Rough figures, taken from calculations and perturbed at random

The F–Sr complex (F<sub>i</sub>–Sr<sub>Zr</sub>) in monoclinic zirconium oxide was studied in approximate HSE (remark: Sr_Zr–F_i(-1) can rearrange into a lower defect; the host may rearrange around Sr_Zr–F_i(-1); Sr_Zr–F_i can rearrange into a lower defect; the host may rearrange around Sr_Zr(0); F_i can rearrange into a lower defect), where its E<sub>b</sub> for (Sr<sub>Zr</sub>-F<sub>i</sub>)′ formed from Sr<sub>Zr</sub><sup>×</sup> + F<sub>i</sub>′ (positive if bound) equals 2.07 eV.